A fitted model's guesses for real and hypothetical materials.

When an amorphous SiO₂/HfO₂ stack with an oxide layer whose cations are 75% magnesium and 25% tantalum is calculated with ML-r2SCAN meta-GGA (remark: a learned potential made the glass; this method failed a lab check; the HfO2 is largely crystalline), the change in threshold voltage is -0.256 V.

When an amorphous SiO₂/HfO₂ stack with an oxide layer whose cations are 75% gallium and 25% lithium is calculated with ML-r2SCAN meta-GGA (remark: a learned potential made the glass; this method failed a lab check; the HfO2 is largely crystalline), the change in threshold voltage is -0.296 V.

When an amorphous SiO₂/HfO₂ stack with an oxide layer whose cations are 50% aluminum and 50% lithium is calculated with ML-r2SCAN meta-GGA (remark: a learned potential made the glass; this method failed a lab check; the HfO2 is largely crystalline), the change in threshold voltage is -0.511 V.

We ran ML-r2SCAN meta-GGA on an amorphous SiO₂/HfO₂ stack with an oxide layer whose cations are 75% neodymium and 25% samarium (remark: a learned potential made the glass; this method failed a lab check; the HfO2 is largely crystalline) and found that its change in threshold voltage is -0.562 V.

We ran ML-r2SCAN meta-GGA on amorphous SiO2/HfO2 with an oxide layer of 50% Po and 50% Ta (remark: a learned potential made the glass; this method failed a lab check; the HfO2 is largely crystalline) and found that its change in threshold voltage is -0.803 V.

We ran ML-r2SCAN meta-GGA on amorphous SiO2/HfO2 with an oxide layer of 50% Po and 50% Y (remark: a learned potential made the glass; this method failed a lab check; the HfO2 is largely crystalline) and found that its change in threshold voltage is -0.736 V.

We ran ML-r2SCAN meta-GGA on an amorphous SiO₂/HfO₂ stack with an oxide layer whose cations are 50% lutetium and 50% strontium (remark: a learned potential made the glass; this method failed a lab check; the HfO2 is largely crystalline) and found that its change in threshold voltage is -0.751 V.

When an amorphous SiO₂/HfO₂ stack with an oxide layer whose cations are 75% magnesium and 25% beryllium is calculated with ML-r2SCAN meta-GGA (remark: a learned potential made the glass; this method failed a lab check; the HfO2 is largely crystalline), the change in threshold voltage is -0.259 V.